# Neural-network predictions (not calculations)

When amorphous Hf0.88Ta0.08La0.04O2.02 is calculated with ML-r²SCAN+rVV10 (remark: a learned potential made the glass), the modulus of elasticity is 143 GPa.
We ran ML-r²SCAN+rVV10 on amorphous La0.62Ti0.2Ta0.18O1.78 (remark: a learned potential made the glass) and found that its modulus of elasticity is 88 GPa.
We ran ML-r²SCAN+rVV10 on amorphous Ge49S26Te25 (remark: a learned potential made the glass) and found that its modulus of elasticity is 31.3 GPa.
We ran ML-r²SCAN+rVV10 on amorphous Ga18In13Te69 (remark: a learned potential made the glass) and found that its modulus of elasticity is 24.4 GPa.
We ran ML-r²SCAN+rVV10 on amorphous C49Hf51 (density 2.386 g/cm³) (remark: a learned potential made the glass) and found that its modulus of elasticity is 203 GPa.
When amorphous Cu70Si18Nb12 is calculated with ML-DFT (r2SCAN) (remark: a learned potential made the glass; the modulus is about 15% above a fully relaxed glass's), the modulus of elasticity is 114 GPa.
We ran ML-r²SCAN+rVV10 on amorphous Hf0.43Ti0.39Ta0.18O2.09 (remark: a learned potential made the glass) and found that its modulus of elasticity is 126 GPa.
We ran ML-DFT (r2SCAN) on B16Hf70Ti14 glass (remark: a learned potential made the glass; the modulus is about 15% above a fully relaxed glass's) and found that its modulus of elasticity is 105 GPa.
We ran ML-r²SCAN+rVV10 on amorphous Si0.24B0.76 (density 2.171 g/cm³) (remark: a learned potential made the glass) and found that its modulus of elasticity is 189 GPa.
We ran ML-r²SCAN+rVV10 on amorphous Si0.54Nb0.46OxNy (N/(N+O) = 0.72) (remark: a learned potential made the glass) and found that its modulus of elasticity is 155 GPa.
When amorphous Al0.48Si0.38Ta0.08La0.06O1.77 is calculated with ML-r²SCAN+rVV10 (remark: a learned potential made the glass), the modulus of elasticity is 94 GPa.
We ran ML-r²SCAN+rVV10 on amorphous Ti0.78Si0.14La0.08O1.96 (remark: a learned potential made the glass) and found that its modulus of elasticity is 109 GPa.